Predictions of a model fitted to DFT for known or invented materials (not calculations)

With ML-r2SCAN+rVV10, we obtain for RbGeSbBr6 (P312) a hole effective mass mh* in the (001) plane of 9 mₑ.